Estimates, from a fitted model

Columns: ML-estimated direct gap [electronvolts]; ML-estimated rigidity modulus [GPa]
InSBr 3.47, 12
Ga4GeC4 [P63mc] 2.29, 90
Ga0.2Cd0.9Sb0.1Te0.8 1.27, 16
In0.78Fe1.22O3 2.46, 67
Ba6ErIr2O12 0.75, 42
SiAg2S3 2.91, 16
AgIn0.99Sn0.01O2 2.97, 34
PrWIO4 [Pc] 2.84, 29
CsCa2ErSe2S2 3.75, 29
Au3O5 1.92, 43
LiTbSe2 3.34, 26
Y3Zr3N7 1.84, 120
TaO4 3.73, 38
AgBi3O8 0.93, 32
La0.96Y0.04N0.94 1.11, 62
Rb4Ge3Mo2W3O20 3.26, 37
Cs3In2Br9 3.61, 6.2